| compound | symmetry | case | method | result |
|---|---|---|---|---|
| rhombohedral Ga<sub>7</sub>Se<sub>10</sub> | R32, #155 | at 300 K | ML-DFT (r2SCAN) | lattice thermal conductivity (k<sub>L</sub>) 2.55 W/mK |
| Sb13O20 | I23 | - | ML-r2SCAN and HSE06 | vibrational frequency with the highest IR intensity 316 1/cm |
| monoclinic Zn<sub>3</sub>O<sub>2</sub>Se | Cc, #9 | - | ML-hybrid DFT (HSE06) | optical birefringence 0.024 |
| Ti3Ni4Sb4 | I-42m | - | ML-DFT (r2SCAN) | dimensionless Fröhlich hole–phonon coupling constant 0.222 |